| compound | symmetry | case | theory | remark | result |
|---|---|---|---|---|---|
| HfSe₂ monolayer contacted by Co(0001) | - | - | ML-r²SCAN+rVV10 | - | unrelaxed work of separation 1.03 J/m² |
| rhombohedral rubidium niobium oxide (RbNbO₂) | No. 160 | (112̄0) face | ML-r2SCAN | - | ionization potential 1.77 eV |
| CrSbSe | P21/c | - | ML-HSE06 | - | estimated band gap 0.73 eV |
| Si0.8125Ge0.1875/Si0.875Ge0.125 on Si0.75Ge0.25(001) | - | - | ML-HSE06+SOC | this method failed a lab check | electron barrier from the first layer into the second -0.05 eV |
| amorphous Zr–Nb–Ti–O (19.7 at.% Zr, 6.5 at.% Nb, 6.1 at.% Ti and 67.7 at.% O) | - | - | ML-r2SCAN | a learned potential made the glass | static dielectric constant 24.7 |
| CsPaO3 | Pm-3m | (111) surface | ML-r²SCAN+rVV10 | - | ionization potential 4.60 eV |
| tetragonal barium silver scandium oxide (Ba₂AgScO₄) | No. 123 | (110) face | ML-r2SCAN | - | ionization potential 5.08 eV |
| CaAu5 on AlP(110) | - | - | ML-r2SCAN | - | interface energy 0.41 J/m² |